Neural-network predictions for known or invented materials:

VPt3 on GaP(001) was studied in ML-r2SCAN with HSE06 band edges (remark: this method failed a lab check), where its electron barrier equals 1.23 eV.

amorphous Ti₀.₃₉Al₀.₃Ta₀.₁₆Si₀.₁₅O₁.₉₃ was studied in ML-r2SCAN (remark: a learned potential made the glass), where its formation energy equals -2.99 eV/atom.

An O vacancy (V_O) in La₉Y₃Al₄O₂₄ (space group I4₁/amd, no. 141) was studied in ML-DD-RSH-CAM (remark: further charges may be stable), where its transition level above valence band (0/-1) equals 5.93 eV.

the ordered Sn₀.₅Ge₀.₅ (110) surface (space group F4̄3m, no. 216) was studied in ML-r2SCAN, where its adsorption energy of S by r2SCAN equals -0.61 eV.